# A fitted model's guesses (not first-principles results)

a V3Pt/6H-SiC (0001) Schottky contact was studied in ML-r²SCAN, where its interface energy equals 1.79 J/m².

Within ML-r²SCAN, a HfOs/AlAs (001) Schottky contact is found to have an interface energy of 1.27 J/m².

Within ML-r²SCAN, a La2Ni3/6H-SiC (0001) Schottky contact is found to have an interface energy of 0.99 J/m².

Within ML-r²SCAN, Hf2Cu on O-terminated diamond(110) is found to have an interface energy of -4.31 J/m².

a Mo3Si/InAlAs2 (110) Schottky contact was studied in ML-r²SCAN, where its interface energy equals 1.63 J/m².

a LaPd3/GaN (0001) Schottky contact was studied in ML-r²SCAN, where its interface energy equals 1.18 J/m².

Within ML-r²SCAN, NiSi on α-Ga2O3(0001) is found to have an interface energy of -0.43 J/m².

a ZrNi3/6H-SiC (000-1) Schottky contact was studied in ML-r²SCAN, where its interface energy equals 1.32 J/m².

Within ML-r²SCAN, a ScGe/diamond (111) Schottky contact is found to have an interface energy of 2.62 J/m².

Within ML-r²SCAN, a ScIn3/c-BN (001) Schottky contact is found to have an interface energy of 3.24 J/m².

Within ML-r²SCAN, an Os/GaN (0001) Schottky contact is found to have an interface energy of 2.80 J/m².

Within ML-r²SCAN, a Pd3Pb/In2AsP (001) Schottky contact is found to have an interface energy of 0.20 J/m².